{"compound": "InP/Al0.625Ga0.375As0.0625Sb0.9375 heterojunction on InP(001)", "method": "ML-HSE06+SOC", "remark": "this method failed a lab check", "barrier height for holes going from InP to Al0.625Ga0.375As0.0625Sb0.9375 [eV]": -1.01}
{"compound": "strontium in titanium at 550 K", "method": "ML-r2SCAN", "GB segregation free energy [eV]": -0.49}
{"compound": "amorphous N44Hf38Ti18 oxide", "method": "ML-r2SCAN+rVV10", "remark": "a learned potential made the glass", "material density [g/cm3]": 5.82}
{"compound": "LiInMo3O8", "space_group": "P3m1", "system": "Ni on Li's site, in the growth that favours it most", "method": "ML-r2SCAN with HSE06 band edges", "remark": "further charges may be stable", "defect formation energy with EF halfway between the VBM and CBM [eV]": 0.41}